formula, functional, remark, result
amorphous B48Si43Ti9 oxide, ML-r²SCAN+rVV10, a learned potential made the glass, E-modulus 41.0 GPa
"LaScO3/KTaO3 heterostructure, strained to KTa0.25Nb0.75O3 (001)", an ML model of a dielectric-dependent hybrid + SOC, this method failed a lab check, valence-band edge of LaScO3 above that of KTaO3 0.09 eV